Properties predicted by machine learning.

ML-r²SCAN+U shifted to the HSE06 gap predicts that orthorhombic KBaScO4 in Pnma has an optical absorption coefficient for vertical transitions at a wavelength of 589 nm of 0.0 per μm.

ML-DFT (r2SCAN) gives tetragonal SrCaGa2P2Pd4 in I4/mmm an Im ε_inter at ħω = 0.5 eV of 38.9.

ML-r²SCAN+U gives monoclinic Ba8Mn8O21 in Pm an estimated direct band gap of 1.61 eV.

ML-hybrid DFT (HSE06) gives rhombohedral KNdS2 (01-18) in R-3m (from the bulk band edges) (remark: 4f levels left out) an electron affinity of 2.34 eV.

ML-DFT (r2SCAN) gives triclinic Mn4Zn2Cu3Ni6Ir4 in P-1 a current spin polarization of 30 %.

ML-DFT (r2SCAN) predicts that NaBr in P63mc has an optical polarizability of 5.39 Å³ per formula unit.

ML-DFT (r2SCAN) gives orthorhombic Mn2SiS4 in Cmmm an elastic constant C13 of 37 GPa.

ML-r²SCAN+rVV10 predicts that trigonal CuIr6Te8 in P-3 has a cohesive energy Ec of 4.78 eV per atom.